Calculated results with some random noise added

The first-neighbour pair formed by the Ca-on-Ga substitution and Al occupying one Ga site in beta-Ga2O3 was studied in approximate HSE06, where its charge-conserving binding energy for Al_Ga(0) + Ca_Ga(-1) → Al_Ga–Ca_Ga(-1) equals 0.25 eV.
Within approximate HSE06, Cd on Ga's site next to Cd on Ga's site in wurtzite GaN is found to have a binding energy (positive if they attract) (Cd_Ga(0) + Cd_Ga(0) → Cd_Ga–Cd_Ga(0)) of -0.02 eV.
Au on Si's site next to B on Si's site in silicon was studied in approximate HSE06, where its binding energy for Au_Si(-1) + B_Si(-1) → Au_Si–B_Si(-2) equals -0.61 eV.
Al substituting for Zn with the Al-on-Zn substitution as its nearest neighbour in InGaZnO4 [P2/m] (an ordered alloy) was studied in approximate HSE06, where its binding energy (positive if they attract) (between neutral defects) equals -0.31 eV.
Within approximate HSE06, the Ti_Al-H_i complex in α-Al2O3 is found to have a reaction energy gain for Ti_Al(0) + H_i(-1) → Ti_Al–H_i(-1) of 1.45 eV.
Within approximate HSE06, La substituting for Zr and substitutional Hf on the Zr site on neighbouring sites in monoclinic ZrO2 is found to have a E_B (neutral) of 0.14 eV.
The O-on-As substitution next to O substituting for As in zinc-blende AlAs [F-43m] was studied in approximate HSE06 (remark: the host may rearrange around O_As–O_As(0)), where its binding energy of the neutral pair equals 1.93 eV.
The C_N-Y_Al pair in wurtzite AlN was studied in approximate HSE06 (remark: C_N–Y_Al(+4) may not be converged; C_N(+4) may not be converged), where its binding energy associated with C_N(+4) + Y_Al(0) → C_N–Y_Al(+4) equals 1.16 eV.
Within approximate HSE06, substitutional Ga on the Sn site paired with the V_O defect at nearest-neighbour distance in rutile SnO2 is found to have a complex binding energy, Ga_Sn(-1) + v_O(+2) → Ga_Sn–v_O(+1) of 1.98 eV.
A complex of substitutional Zr on the Hf sublattice and interstitial Cu in monoclinic HfO2 [P21/c] was studied in approximate HSE06, where its binding energy (positive if they attract) (Fermi level at mid-gap) equals -0.1 eV.
A complex of a Si_C substitution and a H_i interstitial in 4H-SiC was studied in approximate HSE06, where its binding energy of the neutral pair equals 1.02 eV.
The C_As-H_i pair in cubic BAs [F-43m] was studied in approximate HSE06, where its binding energy (positive if they attract) (C_As(-1) + H_i(0) → C_As–H_i(-1)) equals 1.71 eV.
Within approximate HSE06, F on O's site next to interstitial H in wurtzite ZnO [P63mc] (remark: F_O–H_i(+2) is lower with its parts further apart) is found to have a binding energy (positive if they attract) (Fermi level at mid-gap) of -0.47 eV.
Within approximate HSE06, Ta replacing a W atom beside Cl replacing a S atom in bulk 2H-WS2 is found to have an equilibrium binding energy at the conduction band's bottom of 0.49 eV.
Within approximate HSE06, the Ca_La-F_O complex in rhombohedral LaAlO3 is found to have an equilibrium binding energy at the valence band's top of 0.14 eV.
Within approximate HSE06, the B-on-Si substitution in the first coordination shell of B on the Si sublattice in zircon-type HfSiO4 (remark: the host may rearrange around B_Si–B_Si(0)) is found to have a E_B (neutral) of 0.76 eV.
Within approximate HSE06, a complex of Sn on the Ga sublattice and Sn on the Ga sublattice at nearest-neighbour separation in zinc-blende GaAs [F-43m] is found to have a binding energy (positive if they attract) (Sn_Ga(+1) + Sn_Ga(+1) → Sn_Ga–Sn_Ga(+2)) of -0.22 eV.